Estimated by a model fitted to DFT

{"compound": "SiO2", "system": "P on interstitial sites carrying total charge +5, α-quartz", "method": "ML-r2SCAN", "long-range migration barrier [eV]": 1.44}
{"compound": "bixbyite Y2O3", "system": "Na interstitial in the +1 charge state", "method": "surrogate HSE06", "energy barrier for diffusion (excluding formation) [eV]": 1.3}
{"compound": "AlN", "space_group": "P63mc", "system": "vanadium migration by the interstitial mechanism, wurtzite, charge +3", "method": "ML-r²SCAN", "migration barrier [eV]": 2.1}
{"compound": "ZnTe", "space_group": "F-43m", "system": "Be migration by the vacancy mechanism, zinc-blende, on Zn's site, paired with a vacancy of Zn, charge -2", "method": "ML-estimated r2SCAN", "migration barrier [eV]": 1.43}
{"compound": "YOF", "space_group": "R-3m", "system": "Sn_int [+4], rhombohedral", "method": "ML-estimated r2SCAN", "rate-limiting migration barrier [eV]": 2.69}
{"compound": "GaN", "system": "mobile interstitial P carrying total charge +1, wurtzite", "method": "ML-predicted HSE06", "migration enthalpy [eV]": 1.29}
{"compound": "GaSb", "system": "-2 state of Ti_Ga bound to a nearest-neighbour Ga vacancy, zinc-blende", "method": "ML-estimated r2SCAN", "hopping barrier for long-range diffusion [eV]": 1.79}
{"compound": "ZrSiO4", "space_group": "I41/amd", "system": "Be migration by the interstitial mechanism, zircon-type, charge +2", "method": "ML-estimated r2SCAN", "migration barrier [eV]": 0.37}
{"compound": "BeO", "space_group": "P63mc", "system": "interstitial Y atoms carrying total charge +3, wurtzite", "method": "estimated HSE06", "rate-limiting migration barrier [eV]": 2.2}
{"compound": "TaN", "space_group": "P-6m2", "system": "Ca migration by the vacancy mechanism, WC-type, on Ta's site, paired with a vacancy of Ta", "method": "ML-predicted r2SCAN", "migration enthalpy [eV]": 4.02}
{"compound": "BN", "space_group": "P63/mmc", "system": "Ru_i^0, hexagonal", "method": "ML-r2SCAN", "migration barrier [eV]": 0.36}
{"compound": "TiO2", "system": "-6 state of Be_Ti–V_Ti pair, anatase", "method": "surrogate HSE06", "migration barrier [eV]": 1.93}
{"compound": "SiC", "space_group": "P63mc", "system": "Nb(Si) diffusing via V(Si) [-1], 4H", "method": "ML-r2SCAN", "rate-limiting migration barrier [eV]": 4.09}
{"compound": "Si3N4", "system": "+2 state of the Sr interstitial, β-phase", "method": "surrogate HSE06", "kinetic barrier to long-range diffusion [eV]": 0.23}
{"compound": "MgO", "system": "interstitially diffusing Ag in the +2 charge state, rock-salt", "method": "ML-predicted HSE06", "long-range migration barrier [eV]": 0.8}
{"compound": "GaP", "system": "interstitial Be atom carrying total charge +2, zinc-blende", "method": "ML-estimated r2SCAN", "hopping barrier for long-range diffusion [eV]": 0.81}
{"compound": "fcc Ag", "system": "Be substituting Ag and migrating via a Ag vacancy", "method": "ML-predicted r2SCAN", "migration barrier [eV]": 0.42}
{"compound": "fluorite CaF2", "system": "Mo in interstitial configuration [+2]", "method": "ML-predicted r2SCAN", "hopping barrier for long-range diffusion [eV]": 2.07}
{"compound": "diamond", "system": "vacancy-mediated Y_C (V_C partner), q = -1", "method": "ML-r2SCAN", "activation energy for migration [eV]": 9.53}
{"compound": "SnO", "system": "Bi in interstitial configuration with charge +3, tetragonal", "method": "ML-predicted r2SCAN", "long-range migration barrier [eV]": 1.15}
{"compound": "Al2O3", "space_group": "C2/m", "system": "I on interstitial sites with charge +3, θ-phase", "method": "ML-r2SCAN", "migration barrier [eV]": 1.29}
{"compound": "Si2N2O", "space_group": "Cmc21", "system": "interstitial Co diffusion, orthorhombic, charge -1", "method": "ML-predicted r2SCAN", "migration energy [eV]": 0.6}
{"compound": "InGaZnO4", "system": "interstitial Fe atoms with charge +4, ordered crystalline", "method": "estimated r2SCAN", "migration barrier [eV]": 1.46}
{"compound": "tetragonal SrTiO3", "system": "+2 state of the interstitial Zr atom", "method": "estimated r2SCAN", "migration barrier [eV]": 1.79}